These calculated values have been blurred a little, so none is exact.

Result for the In0.875Al0.125As0.375P0.625/ZnSeTe (Te content 68.75%) heterojunction, pseudomorphic on ZnSe0.3125Te0.6875(110) (remark: this method failed a lab check: barrier for electrons), approximate HSE06 + spin-orbit coupling level, electron barrier from the first layer into the second: 0.7 eV.
Question: For InAs0.0625P0.9375/In0.4375Al0.5625As on InP(001), what is the electron barrier from the first layer into the second in approximate HSE06 + spin-orbit coupling? Answer: 0.74 eV.
For the InAlSb (In content 68.75%)/InAlSb (In content 50%) heterojunction, pseudomorphic on In0.5Al0.5Sb(110), the electron barrier from the first layer into the second at the approximate HSE06 + spin-orbit coupling level of theory is 0.1 eV.
Turning to the ZnMgTe (Zn content 18.75%)/MgTe heterojunction, pseudomorphic on CdTe(001), the approximate HSE06 + spin-orbit coupling electron barrier from the first layer into the second amounts to about 0.2 eV.
The entry for the In0.5625Ga0.4375As0.5Sb0.5/In0.5625Ga0.4375As0.75Sb0.25 heterojunction, pseudomorphic on InAs(001) records the approximate HSE06 + spin-orbit coupling electron barrier from the first layer into the second as -0.39 eV.
Method: approximate dielectric-dependent hybrid + spin-orbit coupling; property: electron barrier from the first layer into the second; structure: the β-(Al0.375Ga0.625)2O3/β-(Al0.625Ga0.375)2O3 heterojunction, pseudomorphic on β-Al0.25Ga1.75O3(001); value: 0.59 eV.
If you need the electron barrier from the first layer into the second for the AlGaAs (Al content 81.25%)/In0.125Al0.875As0.9375Sb0.0625 heterojunction, pseudomorphic on Al0.8125Ga0.1875As(001), approximate HSE06 + spin-orbit coupling gives 0.09 eV.
The approximate HSE06 + spin-orbit coupling number for the electron barrier from the first layer into the second of Al0.5625Ga0.4375As0.1875Sb0.8125/GaSb on GaSb(001) is -0.2 eV.
For the electron barrier from the first layer into the second for Al0.5Ga0.5As/Al0.0625Ga0.9375As0.9375P0.0625 on GaAs(001), the approximate HSE06 + spin-orbit coupling value is about -0.2 eV.
For the electron barrier from the first layer into the second of the GaAs/AlGaAs (Al content 81.25%) heterojunction, pseudomorphic on In0.5Ga0.5P(001), approximate HSE06 + spin-orbit coupling yields 0.3 eV.
Checked the approximate HSE06 + spin-orbit coupling electron barrier from the first layer into the second for the ZnO/Mg0.125Cd0.0625Zn0.8125O heterojunction, pseudomorphic on GaN(10−10) and got about -0.05 eV.
In the case of GaN/Al0.3125Ga0.6875N on GaN(10−10), the electron barrier from the first layer into the second from approximate HSE06 + spin-orbit coupling is 0.30 eV.
